Estimates, from a fitted model

For each compound: ML-estimated Debye temperature θ_D [kelvin]; ML-estimated total thermal conductivity [W/(m K)]
PrSe₂Pd₅ | 220 9
Fe0.04Mn1.96As | 290 4.9
Ga₂CrMo₀.₉₅W₀.₀₅O₆ | 530 4.6
La₃B | 170 9
S3P | 200 3.5
DyOs₃B₂ | 350 13
hexagonal HoGeSc (P6₃mc, No. 186) | 320 5.5
NdAgMn₄ | 270 2.7
SrGaN2 | 410 6.5
YCu2Bi2S2O4 | 260 1.4
As4Au12S13 | 120 0.66
Bi₂Rh₀.₇Ba₂.₈S₂ | 160 1.8
Ba₀.₉₂Ni₄Sb₄.₆Sn₇.₄ | 260 17
cubic Li₂SiPd₃ (P4₃32, No. 212) | 260 26
Rb₆Bi₂Br₆O₃ | 130 0.44
CePt₂As₂ | 230 9
LiAgC₂N₂ | 200 1.6
Ge2BS | 330 24
YSb₃ | 200 14
Nb₂CoSe₅ | 240 2.3
FeTiY | 280 6.0
SnS₀.₇Se₀.₃ | 210 1.1
hexagonal Ni₁.₈Co₀.₂As (P6̄2m, No. 189) | 330 9
Fe₁.₆₁Al₀.₃₉ | 440 30